Read every value below as a machine-learned estimate of what the stated method would give, not as a calculation or measurement. Some random noise has been added.

ML-HSE06 | Ag on the Ge sublattice adjacent to Cd substituting for Ge in SiGe, ordered as zinc blende (the real alloy is random) | pair binding energy (neutral charge states, negative if unbound) | 0.5 eV
The work of adhesion (energy per area to part the interface into relaxed surfaces, leaving the impurity where the energy is lower) obtained with ML-r2SCAN+rVV10 for the Cu(001)/W5Si3(101) (W5Si3 structure) boundary decorated with a sheet density of 1.4e15 C atoms per cm² (remark: this method has passed no lab check, and failed one on pairs that react) is about 2.4 J/m2.
Modelling MoS2 (P63/mmc) with an interstitial Au atom sitting right next to a single Ru atom replacing Mo with ML-HSE06, one finds that the pair dissociation energy (energy needed to split the neutral pair into isolated neutral defects) is 0.5 eV.
With ML-HSE06, the pairing energy (isolated neutral defects minus neutral pair, positive if bound) for an extra Zr atom between lattice sites and Cr at an interstitial site on neighbouring sites in Si (Fd-3m) is 1.2 eV.
In ML-HSE06, the neutral-interstitial binding energy associated with the complex formed when one vanadium atom in an interstitial position joins a vacant site bordered by four Ga in substitutional positions in germanium is 2.3 eV.
For the dopant segregation energy for an interstitial Ti atom at the interface that Si(001) forms with amorphous Sn0.6Zn0.4O1.6 (remark: an idealized interface; a learned potential made the glass), the ML-r2SCAN value is -2.0 eV.
System: TiN(001) in contact with Hf-ended SrHfO3(101) (orthorhombic perovskite structure) across an interface containing N at 0.44 monolayer coverage (remark: this method failed a lab check: a work of adhesion's change between two substrates); functional: ML-r2SCAN+rVV10; relaxed adhesion energy (work per area to split the interface, minimized over which surface keeps the impurity): 0.2 J/m².
The ML-HSE06 pair binding strength (energy by which the neutral pair lies below its separate neutral constituents) for a single B interstitial directly beside Zn on a host lattice site in silicon is about 2.9 eV.
For a substitutional Nb atom immediately neighbouring As substituting for Si in Si, the pair binding energy (energy of the isolated neutral defects minus that of the neutral pair) at the ML-HSE06 level of theory is 1.12 eV.
The entry for the S interstitial added to a single S3V defect in Ge (remark: all defects neutral) records the ML-HSE06 interstitial-to-cluster binding energy as 1.9 eV.
This section concerns interstitial Cu and interstitial Al on neighbouring sites in SiGe, ordered as zinc blende (the real alloy is random), whose binding energy (neutral pair relative to its separate neutral parts, positive if bound) in ML-HSE06 is about 0.79 eV.
